Estimates, from a fitted model

Table 1. Selected properties of Cs3TaSe4. ML-estimated band gap: 3.0 electronvolts
Table 1. Selected properties of In0.04Ga0.96P. ML-estimated band gap: 2.3 electronvolts
Table 1. Selected properties of CsYIn2S5. ML-estimated band gap: 3.5 electronvolts
Table 1. Selected properties of Cs2CrS4Cu2. ML-estimated band gap: 3.2 electronvolts
Table 1. Selected properties of K3EuBr6. ML-estimated band gap: 2.3 electronvolts
Table 1. Selected properties of EuAl3Ga4O12. ML-estimated band gap: 3.4 electronvolts
Table 1. Selected properties of Al0.6Ga0.4PO4. ML-estimated band gap: 9.2 electronvolts
Table 1. Selected properties of Sr3Cr0.7Ni0.3N3H0.22. ML-estimated band gap: 0.72 electronvolts